Rough figures, taken from calculations and perturbed at random

Q: What does approximate HSE06 give for the W–vacancy complex (W_Hf–V_O) in monoclinic hafnia (remark: some electrons of W_Hf–v_O(-3) may be the host's own)?
A: The transition level above valence band (-2/-3) is 4.99 eV.

Q: What does approximate r2SCAN give for Be_i migration in diamond-cubic germanium (+2 charge state)?
A: The migration barrier (in all three dimensions) is 0.42 eV.

Task: estimate the approximate r2SCAN result for Sn_i migration in garnet YAG (+4 charge state) (remark: r2SCAN's barrier changed by -0.30 eV from the smaller supercell to the larger, so it may not be converged in the cell's size; In r2SCAN a form with the displaced host atom further from the guest, or the host further rearranged, lies up to 0.2 eV below the lowest compact form).
Answer: migration barrier (in all three dimensions) 2.04 eV

Task: estimate the approximate HSE06 result for the Al–vacancy complex (Al_Y–V_O) in cubic yttria [#206].
Answer: binding energy (positive if they attract) (Al_Y(0) + v_O(+1) → Al_Y–v_O(+1)) 0.57 eV

Q: What does approximate HSE06 give for the Cl–Ge complex (Cl_O–Ge_Zr) in m-zirconium dioxide (remark: Cl_O–Ge_Zr(+5) may not be converged; the host may rearrange around Cl_O–Ge_Zr(+5))?
A: The transition level above valence band (+5/+1) is 0.8 eV.

Task: estimate the approximate HSE06 result for the Sn–C complex (Sn_C–C_i) in C (carbon) [#227] (remark: Sn_C–C_i(-2) may not be converged).
Answer: binding energy (positive if they attract) (Sn_C(0) + C_i(-2) → Sn_C–C_i(-2)) 2.95 eV

Task: estimate the approximate r2SCAN result for Sn_i migration in orthorhombic yttrium fluoride (neutral).
Answer: migration barrier (along [0 1 0]) 1.19 eV

Task: estimate the approximate HSE06 result for the Mg–Zr complex (Mg_Sc–Zr_Sc) in cubic scandia [#206].
Answer: transition level above valence band (+1/0) 0.87 eV